BaSrNI (R-3m, No. 166) by ML-r2SCAN+rVV10 and r2SCAN => electron polaron mass 0.94 m_e
B2As3W5S10 (C2) by ML-r2SCAN+rVV10 and r2SCAN => electron polaron mass 0.70 m_e
CaO2 (C2/c, No. 15) by ML-DFT-r2SCAN => electron polaron mass 4.7 m_e
Mg3HfO5 (P63/mmc, No. 194) by ML-DFT-r2SCAN => electron polaron mass 0.70 m_e
Ba2Y2O5 (P4/mmm, No. 123) by ML-DFT-r2SCAN => electron polaron mass 1.15 m_e
Bi3CrO6 (R-3, No. 148) by ML-DFT-r2SCAN => electron polaron mass 1.11 m_e
Sr4Zr3O10 (I4/mmm) by ML-DFT-r2SCAN => electron polaron mass 1.59 m_e
KBaZrTaO6 (F-43m, No. 216) by ML-DFT-r2SCAN => electron polaron mass 0.86 m_e
RbHgF2 (Pm, No. 6) by ML-DFT-r2SCAN => electron polaron mass 2.14 m_e
KSb(PO4)2 (R-3, No. 148) by ML-DFT-r2SCAN => electron polaron mass 2.65 m_e
BaSrTeS (R3m) by ML-r2SCAN+rVV10 and r2SCAN => electron polaron mass 0.57 m_e
BaSr3ScGaO7 (P63mc, No. 186) by ML-DFT-r2SCAN => electron polaron mass 0.91 m_e
KLiHBrO (P3m1, No. 156) by ML-r2SCAN+rVV10 and r2SCAN => electron polaron mass 0.83 m_e
CaMgS2 (Pna21, No. 33) by ML-DFT-r2SCAN => electron polaron mass 0.65 m_e
SrMg3Ag8Te6S2 (P63mc, No. 186) by ML-DFT-r2SCAN => electron polaron mass 0.182 m_e
Zn2SiSe2S2 (I4/mmm, No. 139) by ML-DFT-r2SCAN => electron polaron mass 0.321 m_e